Output of a DFT surrogate (not simulated directly):

When AlPaBr6Cl2 (C2) is calculated with ML-PBE0, the static dielectric constant is 5.71. When NaLaHg2Pb4O12 (Imm2, No. 44) is calculated with ML-r²SCANh, the static dielectric constant is 21.5. We ran ML-DFT (r2SCAN) on calcium tin nitride (CaSnN2) (I-42d, No. 122) and found that its static dielectric constant is 12.5. When C8H10N4NiO6 (P21/c) is calculated with ML-DFT (r2SCAN), the static dielectric constant is 4.38. We ran ML-DFT (r2SCAN) on BiMg2FeO6 (R3) and found that its static dielectric constant is 15.0. When Sr3TeS2O11 (P2_12_12, No. 18) is calculated with ML-DFT (r2SCAN), the static dielectric constant is 10.7. When barium cadmium sulfide (BaCd3S4) (P2/c, No. 13) is calculated with ML-DFT (r2SCAN), the static dielectric constant is 19.0. When Ba7Y14Tl3PS32 (P63mc) is calculated with ML-r²SCAN and r²SCAN+rVV10, the static dielectric constant is 15.6. When Mg3P3C3N11 (P-1, No. 2) is calculated with ML-DFT (r2SCAN), the static dielectric constant is 7.6. We ran ML-r²SCAN+U and PBEsol+U on magnesium manganese oxide (Mg3Mn2O7) (Cmc2_1, No. 36) and found that its static dielectric constant is 20.8. When K2Mg(H2P2O7)2·2H2O (P-1) is calculated with ML-DFT (r2SCAN), the static dielectric constant is 5.45. When sodium chromium selenide (NaCrSe2) (R-3m, No. 166) is calculated with ML-DFT (r2SCAN), the static dielectric constant is 12.3. When HfCd2As4O14 (Pc) is calculated with ML-DFT (r2SCAN), the static dielectric constant is 9.8. When InSbO3 (R3m) is calculated with ML-r²SCAN+rVV10, the static dielectric constant is 9.2. When yttrium scandium sulfide (YSc3S6) (Ia-3, No. 206) is calculated with ML-DFT (r2SCAN), the static dielectric constant is 16.9. We ran ML-r²SCAN and r²SCAN+rVV10 on BaCd4S5 (R3m) and found that its static dielectric constant is 9.6. We ran ML-hybrid DFT (HSE06) on LiTiBO4 (I-4, No. 82) and found that its static dielectric constant is 7.6. We ran ML-r²SCAN+U and HSE06 on Ba3Zn(SeO3)4 (I4_1/a, No. 88) and found that its static dielectric constant is 9.5. We ran ML-hybrid DFT (HSE06) on Mg3Hg2P3F (P2_1/m, No. 11) and found that its static dielectric constant is 25.5. We ran ML-r²SCAN and r²SCAN+rVV10 on Ag2CaGeTe4 (I-42m, No. 121) and found that its static dielectric constant is 11.7. We ran ML-DFT (r2SCAN) on lutetium palladium platinum sulfide (LuPdPt31S34) (Immm, No. 71) and found that its static dielectric constant is 15.8. When gold indium iodide (AuInI4) (P-4m2, No. 115) is calculated with ML-DFT (r2SCAN), the static dielectric constant is 7.7. We ran ML-r²SCAN+rVV10 and HSE06 on Cu(OH)I (P2_1/c, No. 14) and found that its static dielectric constant is 7.8. We ran ML-DFT (r2SCAN) on radium vanadium oxide (RaV2O6) (Amm2, No. 38) and found that its static dielectric constant is 17.3.